Surrogate-model predictions

| Crystal | Space group | System | Theory | Remark | Result |
|---|---|---|---|---|---|
| HfO2 | Pca21 | complex of substitutional carbon on the oxygen sublattice and substitutional lutetium on the hafnium sublattice | surrogate HSE06 | shallow levels aren't counted | transition level for +1/0 relative to the VBM 3.17 eV |
| wurtzite GaN | - | Ca at a site normally held by Ga adjacent to Lu at a site normally held by Ga | ML-HSE06 | shallow levels aren't counted | transition level above valence band (+1/0) 0.1 eV |
| theta-Al2O3 | - | Si on the Al site beside Re on the Al site | ML-predicted HSE06 | shallow levels aren't counted | transition level above valence band (+1/0) 4.89 eV |
| 4H-SiC | - | nearest-neighbor pair of interstitial manganese and nitrogen substituting for carbon | ML-estimated HSE06 | - | binding energy (Fermi level at mid-gap) -0.15 eV |
| diamond cubic Si | Fd-3m | Pd at a Si site paired with an extra, interstitial O atom | ML-estimated HSE06 | shallow levels aren't counted | ε(+1/0) above the valence band maximum 0.14 eV |